Estimates for ideal, clean interfaces

Sb2Te3(0001) (R-3m)/BaAgP(0001) (P6_3/mmc) interface by ML-predicted r²SCAN+rVV10 -> work per unit area to separate the interface into two free surfaces 0.75 J/m²
Mg(0001) (P6_3/mmc)/Lu2Si2O7(110) (C2/m) interface by ML-predicted r²SCAN+rVV10 (remark: this method failed a lab check: work of separation) -> work per unit area to separate the interface into two free surfaces 0.72 J/m²
Hf2Si(211) (I4/mcm)/TiRu(110) (Pm-3m) interface by ML-predicted r²SCAN+rVV10 -> work per unit area to separate the interface into two free surfaces 4.44 J/m²
Ti5Te4(100) (I4/m)/Ta(100) (Im-3m) interface by ML-predicted r²SCAN+rVV10 -> work per unit area to separate the interface into two free surfaces 1.94 J/m²
Tl(0001)/TeO2(101) stack by ML-predicted r²SCAN+rVV10 (remark: this method failed a lab check: a work of adhesion's change between two substrates) -> reversible work per unit area to separate the interface into two free surfaces 0.43 J/m²
TaN(10-10) (P-62m)/Ag(100) (Fm-3m) interface by ML-predicted r²SCAN+rVV10 -> work per unit area to separate the interface into two free surfaces 2.61 J/m²
Im-3m Cr(111) on Pm-3m TiTc(100) by ML-predicted r²SCAN+rVV10 -> work per unit area to separate the interface into two free surfaces 5.25 J/m²
Fddd TiSi2(001) on Fd-3m ScNi2(111) by ML-predicted r²SCAN+rVV10 -> work per unit area to separate the interface into two free surfaces 5.02 J/m²
BAs(111)B (F-43m)/CuScS2(11-20) (P3m1) interface by ML-predicted r²SCAN+rVV10 -> work per unit area to separate the interface into two free surfaces 1.37 J/m²
ZrRh3(100) (Pm-3m)/TaN(100) (Fm-3m) interface by ML-predicted r²SCAN+rVV10 -> work per unit area to separate the interface into two free surfaces 3.95 J/m²
ZrTe3(001) (P2_1/m)/Co2MnGa(110) (Fm-3m) interface by ML-predicted r²SCAN+rVV10 -> work per unit area to separate the interface into two free surfaces 1.76 J/m²
PaAs2(001) (P4/nmm)/InAs(100) (F-43m) interface by ML-predicted r²SCAN+rVV10 (remark: this method failed a lab check: work of separation) -> work per unit area to separate the interface into two free surfaces 0.62 J/m²
Fm-3m K2O(110) on Cmcm SnSe(111) by ML-predicted r²SCAN+rVV10 -> work per unit area to separate the interface into two free surfaces 1.13 J/m²
Ti2InN(0001) (P6_3/mmc)/GdNbO4(110) (C2/c) interface by ML-predicted r²SCAN+rVV10 (remark: this method failed a lab check: work of separation) -> work per unit area to separate the interface into two free surfaces 2.23 J/m²
Pd(100) (Fm-3m)/Pb(100) (Fm-3m) interface by ML-predicted r²SCAN+rVV10 -> work per unit area to separate the interface into two free surfaces 2.87 J/m²
I41/amd WB(001) on R-3c Ti2O3(0001) by ML-predicted r²SCAN+rVV10 -> work per unit area to separate the interface into two free surfaces 2.5 J/m²
Ag(001)/rutile-type GeO2(110) stack by ML-predicted r²SCAN+rVV10 (remark: this method failed a lab check: a work of adhesion's change between two substrates) -> reversible work per unit area to separate the interface into two free surfaces 1.09 J/m²
Fm-3m HfC(100) on P-6m2 MoP(10-11) by ML-predicted r²SCAN+rVV10 -> work per unit area to separate the interface into two free surfaces 2.7 J/m²
Mg(0001) (P6_3/mmc)/Th3Sb4(110) (I-43d) interface by ML-predicted r²SCAN+rVV10 (remark: this method failed a lab check: work of separation) -> work per unit area to separate the interface into two free surfaces 1.15 J/m²
Co(0001)/ZrSi2(001) stack by ML-predicted r²SCAN+rVV10 (remark: this method has passed no lab check, and failed one on pairs that react) -> reversible work per unit area to separate the interface into two free surfaces 3.65 J/m²
CoPt(101) (P4/mmm)/Rb2O(110) (Fm-3m) interface by ML-predicted r²SCAN+rVV10 (remark: this method failed a lab check: work of separation) -> work per unit area to separate the interface into two free surfaces 0.87 J/m²
Pmn21 Ag3PS4(100) on F-43m InSb(100) by ML-predicted r²SCAN+rVV10 -> work per unit area to separate the interface into two free surfaces 0.94 J/m²
PdHg(110) (P4/mmm)/GaSe(0001) (P-6m2) interface by ML-predicted r²SCAN+rVV10 (remark: this method failed a lab check: work of separation) -> work per unit area to separate the interface into two free surfaces 0.45 J/m²
Ti2Se(010) (Pnnm)/TaAs(101) (I4_1md) interface by ML-predicted r²SCAN+rVV10 -> work per unit area to separate the interface into two free surfaces 3.53 J/m²
YPt3(111) (Pm-3m)/MoO2(10-1) (P2_1/c) interface by ML-predicted r²SCAN+rVV10 -> work per unit area to separate the interface into two free surfaces 1.59 J/m²
Pm-3n W(100) on I4/m Nb5Se4(100) by ML-predicted r²SCAN+rVV10 -> work per unit area to separate the interface into two free surfaces 2.15 J/m²
Ir3Si4(100) (Pnma)/Sr3As4(010) (Fdd2) interface by ML-predicted r²SCAN+rVV10 (remark: this method failed a lab check: work of separation) -> work per unit area to separate the interface into two free surfaces 1.37 J/m²
HoRh(100) (Pm-3m)/PtAl(110) (P2_13) interface by ML-predicted r²SCAN+rVV10 -> work per unit area to separate the interface into two free surfaces 4.15 J/m²
Fe3Si(110) (Fm-3m)/PbTiO3(100) (P4mm) interface by ML-predicted r²SCAN+rVV10 (remark: this method failed a lab check: work of separation) -> work per unit area to separate the interface into two free surfaces 1.63 J/m²
K(110)/Nb2O5(110) stack by ML-predicted r²SCAN+rVV10 (remark: this method failed a lab check: a work of adhesion's change between two substrates) -> reversible work per unit area to separate the interface into two free surfaces 1.35 J/m²
Zn(0001)/KTaO3(110) stack by ML-predicted r²SCAN+rVV10 (remark: this method failed a lab check: a work of adhesion's change between two substrates) -> reversible work per unit area to separate the interface into two free surfaces 0.61 J/m²
MgSe(100) (Fm-3m)/Cu3TaSe4(100) (P-43m) interface by ML-predicted r²SCAN+rVV10 -> work per unit area to separate the interface into two free surfaces 0.84 J/m²